AuPd2Se4 (Imm2) was studied in ML-DFT (r2SCAN), where its largest phonon DOS gap equals 10 cm-1.
Within ML-DFT (r2SCAN), Ti6Ge (C2/c) is found to have a largest phonon DOS gap of 0 cm-1.
ordered Sc0.4Al0.6N (Fmmm) was studied in ML-DFT (r2SCAN), where its largest phonon DOS gap equals 0 cm-1.
ordered Mg0.5Cd0.5GeP2 (I-4) was studied in ML-r2SCAN+rVV10, where its largest phonon DOS gap equals 27 cm-1.